Calculated results with some random noise added

With approximate HSE06, we obtain for the La_Hf-Sr_Hf complex in Hf0.5Zr0.5O2 in hafnia's polar orthorhombic form, with Hf and Zr in alternate (001) planes (remark: the host may rearrange around La_Hf–Sr_Hf(-1)) a depth of the -1/-3 level below the CBM of 4.15 eV.
With approximate HSE06, we obtain for carbon on the oxygen site paired with carbon on the oxygen site in polar orthorhombic HfO2 (remark: the host may rearrange around C_O–C_O(+8); C_O–C_O(+8) may not be converged; the host may rearrange around C_O–C_O(+6); C_O–C_O(+6) may not be converged; a level of C_O–C_O may be missing) a +8/+6 thermodynamic level (from VBM) of 0.92 eV.